# A fitted model's guesses for possibly hypothetical materials

ML-r2SCAN+rVV10 predicts that arsenic pentafluoride (C2/c, No. 15) has a conduction-band effective mass of 0.92 m0.

ML-r2SCAN predicts that CsAcF4 (P4/mmm, No. 123) has a conduction-band effective mass of 0.53 m0.

ML-r2SCAN+rVV10 gives K4La3CeS8 (R-3m) a conduction-band effective mass of 1.85 m0.

ML-r2SCAN gives AgHg2AlO4 (I-42m, No. 121) a conduction-band effective mass of 0.218 m0.

ML-r2SCAN predicts that Ag3SeBr (P2, No. 3) has a conduction-band effective mass of 0.208 m0.

ML-r2SCAN gives TcSi23O48 (P-1, No. 2) a conduction-band effective mass of 41 m0.

ML-r2SCAN+U predicts that Ba2La2Cr3MoO12 (C2/m, No. 12) has a conduction-band effective mass of 3.1 m0.

ML-r2SCAN+rVV10 gives MgSi2H16C6N6 (P4mm, No. 99) a conduction-band effective mass of 1.25 m0.

ML-r2SCAN predicts that Sb2Si15As16S15 (P1, No. 1) has a conduction-band effective mass of 0.72 m0.

ML-r2SCAN gives Rb2Pa6Ge9O30 (C2/m, No. 12) a conduction-band effective mass of 18.4 m0.

ML-r2SCAN+U predicts that In2NiO4 (I4/mmm, No. 139) has a conduction-band effective mass of 0.248 m0.

ML-r2SCAN+U gives Mg2Ni3O5 (Immm, No. 71) a conduction-band effective mass of 2.54 m0.

ML-r2SCAN predicts that Be3(BO3)2 (R-3c, No. 167) has a conduction-band effective mass of 0.68 m0.

ML-r2SCAN predicts that Li3Ag5F8 (P42/m, No. 84) has a conduction-band effective mass of 0.64 m0.

ML-r2SCAN+rVV10 predicts that hafnium triselenide (Cmcm, No. 63) has a conduction-band effective mass of 0.33 m0.

ML-r2SCAN predicts that Bi3O2(CO3)2 (P21/c, No. 14) has a conduction-band effective mass of 1.82 m0.

ML-r2SCAN+rVV10 predicts that Ba3SnCl8 (R-3m, No. 166) has a conduction-band effective mass of 0.99 m0.

ML-r2SCAN+rVV10 gives Cs2PuSe3 (C2/m, No. 12) a conduction-band effective mass of 13.1 m0.

ML-r2SCAN predicts that osmium(VIII) oxide (C2/c, No. 15) has a conduction-band effective mass of 2.60 m0.

ML-r2SCAN+rVV10 predicts that mercury(II) chloride (P-3m1, No. 164) has a conduction-band effective mass of 0.39 m0.

ML-r2SCAN gives K2ZnCl2F2 (I4/mmm) a conduction-band effective mass of 0.51 m0.

ML-r2SCAN+rVV10, without spin-orbit coupling, over all directions predicts that Mg2HgZnTe4 (I-42m) has a conduction-band effective mass of 0.148 m0.

ML-r2SCAN+rVV10 predicts that K2YFeAg2Br10 (P-1, No. 2) has a conduction-band effective mass of 19.2 m0.

ML-r2SCAN predicts that Sr2HfSnO6 (C2/m) has a conduction-band effective mass of 0.44 m0.